At the ML-r2SCAN with HSE06 band edges level, N_{O} in ordered Mo0.4W0.6O3 (No. 154) (under the most favorable growth conditions for the defect) (remark: further charges may be stable) shows a midgap formation energy of 3.88 eV.

At the ML model of the study of a defect (r2SCAN, against HSE06's band edges, with one trapped carrier's self-interaction removed) level, N on O's site in CaSO3 (P-3) (remark: further charges may be stable) shows a formation energy of the defect with the Fermi level at mid-gap, under growth conditions that favour it of 2.27 eV.

At the ML-r2SCAN with HSE06 band edges level, C on O's site in KNb3O8 (Cmcm) (in the growth that favours it most) (remark: further charges may be stable) shows a midgap formation energy of 2.63 eV.

According to ML-r2SCAN+rVV10 with HSE06 band edges, P_{O} in O1 P2 Sr4 (No. 139) (under the most favorable growth conditions for the defect) (remark: further charges may be stable) has a midgap formation energy of 2.43 eV.

At the ML-r2SCAN with HSE06 band edges level, Sr on Y's site in YVO4 (I41/a) (in the growth that favours it most) (remark: further charges may be stable) shows a midgap formation energy of 0.74 eV.

According to ML-r2SCAN+rVV10 with HSE06 band edges, Mg_{In} in In2 Se5 Zn2 (No. 164) (under the most favorable growth conditions for the defect) (remark: further charges may be stable) has a midgap formation energy of 0.25 eV.

According to ML-r2SCAN+rVV10 with HSE06 band edges, V_{Sb} in Al1 S9 Sb1 Y4 (No. 41) (under the most favorable growth conditions for the defect) (remark: further charges may be stable) has a midgap formation energy of 1.46 eV.

At the ML-r2SCAN with HSE06 band edges level, interstitial H in Gd2SnAt2 (P-3m1) (in the growth that favours it most) (remark: further charges may be stable) shows a midgap formation energy of 0.87 eV.